Rough figures, taken from calculations and perturbed at random

With approximate DFT-HSE06, we obtain for N on Se's site next to a vacancy of W in 2H-WSe2 in P63/mmc a binding energy of the complex (positive means attraction) for N_Se⁻¹ + V_W⁰ -> (N_Se-V_W)⁻¹ of -0.08 eV.

With approximate DFT-HSE06, we obtain for the complex formed by boron on the magnesium site and scandium on the magnesium site in MgO a binding energy of the complex (positive means attraction) for B_Mg⁺¹ + Sc_Mg⁺¹ -> (B_Mg-Sc_Mg)⁺² of 0.08 eV.

Calculations on the complex formed by aluminum on the zinc site and interstitial hydrogen in cubic ZnS with approximate DFT-HSE06 yield a binding energy of the complex (positive means attraction) for neutral pair from neutral constituents of 2.76 eV.

Calculations on the complex formed by fluorine on the oxygen site and sulfur on the oxygen site in beta-Ga2O3 in C2/m, monoclinic with approximate DFT-HSE06 (remark: the host may rearrange around F_O–S_O(+5); F_O–S_O(+5) may not be converged; S_O(+4) may not be converged; the host may rearrange around S_O(+4)) yield a binding energy of the complex (positive means attraction) for Fermi level at the host's own trapped hole's level of -1.12 eV.

Calculations on the complex formed by silver on the cadmium site and sodium on the cadmium site in CdTe with approximate DFT-HSE06 yield a binding energy of the complex (positive means attraction) for Ag_Cd⁰ + Na_Cd⁻¹ + h⁺ -> (Ag_Cd-Na_Cd)⁰ of 0.66 eV.

Calculations on the complex formed by titanium on the aluminum site and interstitial hydrogen in AlN with approximate DFT-HSE06 yield a binding energy of the complex (positive means attraction) for EF at the CBM of -0.15 eV.

Calculations on Zn on Ga's site next to a vacancy of Sb in zinc-blende GaSb in F-43m with approximate DFT-HSE06 (remark: v_Sb can rearrange into a lower defect) yield a binding energy of the complex (positive means attraction) for neutral pair from neutral constituents of 1.01 eV.

Calculations on the complex formed by aluminum on the silicon site and a nitrogen vacancy in Si2N2O in Cmc2_1, orthorhombic with approximate DFT-HSE06 (remark: Al_Si–v_N can rearrange into a lower defect; v_N can rearrange into a lower defect) yield a binding energy of the complex (positive means attraction) for Al_Si⁻¹ + V_N⁻¹ -> (Al_Si-V_N)⁻² of -0.71 eV.

With approximate DFT-HSE06, we obtain for the complex formed by oxygen on the carbon site and interstitial nitrogen in 4H-SiC (remark: O_C–N_i(+1) can rearrange into a lower defect; O_C–N_i can rearrange into a lower defect; N_i can rearrange into a lower defect) a binding energy of the complex (positive means attraction) for EF at the VBM of -0.03 eV.

Calculations on Al on Ge's site next to N on O's site in rutile GeO2 in P42/mnm with approximate DFT-HSE06 yield a binding energy of the complex (positive means attraction) for Al_Ge⁻¹ + N_O⁻¹ -> (Al_Ge-N_O)⁻² of -0.98 eV.

With approximate DFT-HSE06, we obtain for Sc on Hf's site next to W on Hf's site in monoclinic HfO2 in P21/c a binding energy of the complex (positive means attraction) for Sc_Hf⁻¹ + W_Hf⁺² -> (Sc_Hf-W_Hf)⁺¹ of 0.39 eV.

Calculations on N on O's site next to Si on Y's site in cubic Y2O3 in Ia-3 with approximate DFT-HSE06 yield a binding energy of the complex (positive means attraction) for N_O⁺² + Si_Y⁺¹ -> (N_O-Si_Y)⁺³ of 1.14 eV.

With approximate DFT-HSE06, we obtain for Zr on In's site next to interstitial O in bixbyite In2O3 in Ia-3 a binding energy of the complex (positive means attraction) for neutral pair from neutral constituents of 0.49 eV.

Calculations on the complex formed by magnesium on the zinc site and magnesium on the zinc site in ZnO with approximate DFT-HSE06 yield a binding energy of the complex (positive means attraction) for neutral pair from neutral constituents of -0.43 eV.

With approximate DFT-HSE06, we obtain for the complex formed by iron on the gallium site and germanium on the gallium site in GaN a binding energy of the complex (positive means attraction) for Fe_Ga⁻¹ + Ge_Ga⁺¹ -> (Fe_Ga-Ge_Ga)⁰ of 0.79 eV.

Calculations on a beryllium–oxygen divacancy in wurtzite BeO in P6_3mc, hexagonal with approximate DFT-HSE06 yield a binding energy of the complex (positive means attraction) for V_Be⁻² + V_O⁺² -> (V_Be-V_O)⁰ of 3.51 eV.

Calculations on the complex formed by a substitutional arsenic dopant and a substitutional zinc dopant in Si with approximate DFT-HSE06 yield a binding energy of the complex (positive means attraction) for neutral pair from neutral constituents of 1.09 eV.

With approximate DFT-HSE06, we obtain for the complex formed by titanium on the aluminum site and interstitial hydrogen in sapphire (Al2O3) a binding energy of the complex (positive means attraction) for neutral pair from neutral constituents of 2.12 eV.

Calculations on the complex formed by a substitutional magnesium dopant and a substitutional oxygen dopant in diamond (C) with approximate DFT-HSE06 yield a binding energy of the complex (positive means attraction) for Mg_C⁰ + O_C⁰ -> (Mg_C-O_C)⁰ of 5.4 eV.

With approximate DFT-HSE06, we obtain for Si on Ga's site next to Zn on Ga's site in InGaZnO4 in P2/m (an ordered alloy) a binding energy of the complex (positive means attraction) for neutral pair from neutral constituents of 2.45 eV.

With approximate DFT-HSE06, we obtain for W on Mo's site next to a vacancy of Mo in 2H-MoS2 in P63/mmc a binding energy of the complex (positive means attraction) for W_Mo⁰ + V_Mo⁻¹ -> (W_Mo-V_Mo)⁻¹ of -0.05 eV.

Calculations on the complex formed by fluorine on the oxygen site and zinc on the tin site in rutile SnO2 with approximate DFT-HSE06 yield a binding energy of the complex (positive means attraction) for EF at the CBM of 1.6 eV.

Calculations on F on O's site next to Mg on Si's site in α-quartz SiO2 in P3221 with approximate DFT-HSE06 (remark: the host may rearrange around F_O–Mg_Si(+2); the host may rearrange around Mg_Si(+1); a lower state of Mg_Si(+1) may be missing) yield a binding energy of the complex (positive means attraction) for F_O⁺¹ + Mg_Si⁺¹ -> (F_O-Mg_Si)⁺² of 1.52 eV.

With approximate DFT-HSE06, we obtain for the complex formed by fluorine on the oxygen site and interstitial hydrogen in monoclinic ZrO2 a binding energy of the complex (positive means attraction) for neutral pair from neutral constituents of 2.16 eV.